# Estimates from a network trained on simulations for materials that may not exist (not simulated directly)

Formula & Space group & System & Theory & Surface energy [J/m²] \\
\hline
BaCr$_{2}$O$_{7}$ & C2/c & (31$\bar{1}$) surface plane & ML-r2SCAN meta-GGA & 0.22 \\
AlSi$_{6}$ & C2/c & (001) surface plane & ML-GGA-PBEsol & 1.13 \\
Ta$_{8}$Ti$_{4}$Mo$_{9}$Os & P$\bar{6}$2m & (0001) surface plane & ML-GGA-PBEsol & 2.95 \\
Zr$_{2}$NTe & R3m & (10$\bar{1}$1) surface plane & ML-r2SCAN meta-GGA & 0.76 \\